Estimated by a model fitted to DFT

When orthorhombic Fe3C(110) on top of trigonal CaMg2Sb2(0001) is calculated with ML-predicted r²SCAN+rVV10 (remark: this method failed a lab check: work of separation), the work of separation is 1.64 J/m². When TiSi2(111) (Fddd) on top of tetragonal InBi(001) is calculated with ML-predicted r²SCAN+rVV10, the work of separation is 0.75 J/m².